A fitted model's guesses for real and hypothetical materials (not calculations).

* ScGa2 in contact with Si(111): ML-r2SCAN with HSE06 band edges (remark: this method failed a lab check) Schottky barrier height for electrons 0.24 eV
* Ni2Ge on Cd2SeTe(001): ML-r2SCAN with HSE06 band edges (remark: this method failed a lab check) Schottky barrier height for electrons 0.11 eV
* TiC on β-Ga2O3(100): ML-r2SCAN with HSE06 band edges (remark: this method failed a lab check) Schottky barrier height for electrons -0.01 eV
* ZrB12 on β-Ga2O3(001): ML-r2SCAN with HSE06 band edges (remark: this method failed a lab check) Schottky barrier height for electrons 0.14 eV